Estimated by a model fitted to DFT

surrogate HSE06 gives the La–Mn complex (La_Zr–Mn_i) in monoclinic hafnium zirconate (HfZrO4) (space group Pc) (an ordered alloy) (remark: shallow levels aren't counted) a (0/1-) level relative to the valence band maximum of 3.79 eV. ML-predicted HSE06 predicts that the Zr–K complex (Zr_Hf–K_i) in monoclinic hafnium(IV) oxide (space group P2_1/c) (remark: shallow levels aren't counted) has a (1+/0) level relative to the valence band maximum of 5.25 eV. estimated HSE06 gives the As–vacancy complex (As_C–V_C) in 4H-carborundum (space group P6_3mc) (remark: shallow levels aren't counted) a (3+/2+) level relative to the valence band maximum of 1.08 eV. ML-r2SCAN predicts that Sr migration by the vacancy mechanism in Al2O3 (space group C2/m) (θ-phase, on Al's site, paired with a vacancy of Al, charge -4) has a migration barrier of 3.04 eV. surrogate HSE06 predicts that the Te–Na complex (Te_O–Na_i) in α-quartz silicon(IV) oxide (space group P3_221) (remark: shallow levels aren't counted) has a (1+/1-) level relative to the valence band maximum of 6.06 eV. ML-HSE06 gives the Ni–O complex (Ni_Zr–O_i) in monoclinic zirconium(IV) oxide (remark: shallow levels aren't counted) a (1-/2-) level relative to the valence band maximum of 1.86 eV. surrogate HSE06 gives the Fe–Ta complex (Fe_Al–Ta_Al) in wurtzite aluminium nitride a pairing energy (positive = bound) for Fe_Al^{1-} + Ta_Al^{2+} ⇌ (Fe_Al-Ta_Al)^{1+} of 1.45 eV. surrogate r2SCAN predicts that interstitial Zr (Zr_i) diffusion in wurtzite gallium mononitride (space group P6_3mc) (neutral) has a migration barrier of 1.84 eV.